Formula & Symmetry & Theory & ρ·λ [×10⁻¹⁶ Ω m²] \\
\hline
Nd2Cu2Mg & Cmmm & ML-r²SCAN & 15 \\
ZnCoNiPt$_{7}$ & C2/m, #12 & ML-r²SCAN & 12 \\
PdGe$_{64}$ & R-3m, #166 & ML-r²SCAN & 114 \\
Ni$_{2}$Zn$_{2}$Ga & P4/mbm, #127 & ML-r²SCAN & 11 \\